Within ML-DFT (r2SCAN), TmZnPO in No. 166 is found to have an effective mass (holes) of 0.47 m₀.

Within ML-r²SCAN+rVV10, In8Po3Se8S in No. 35 is found to have an effective mass (holes) of 1.24 m₀.

In2Ga3SbPb6S15 in No. 36 was studied in ML-DFT (r2SCAN), where its effective mass (holes) equals 2.07 m₀.

Ge2MoO7 in No. 1 was studied in ML-DFT (r2SCAN), where its effective mass (holes) equals 6.1 m₀.

Within ML-DFT (r2SCAN), NaAg2PO4 in No. 121 is found to have an effective mass (holes) of 1.47 m₀.

Within ML-DFT (r2SCAN), ordered Ga0.5Al0.5PO4 in No. 5 is found to have an effective mass (holes) of 6.4 m₀.

Within ML-DFT (r2SCAN), Pb4Lu2O7 in No. 4 is found to have an effective mass (holes) of 2.49 m₀.

HfBe2Ge3N6 in No. 33 was studied in ML-HSE06 with spin-orbit coupling where it matters, averaged at 300 K, over all directions, where its direction-averaged hole mass from HSE06 equals 0.99 m₀.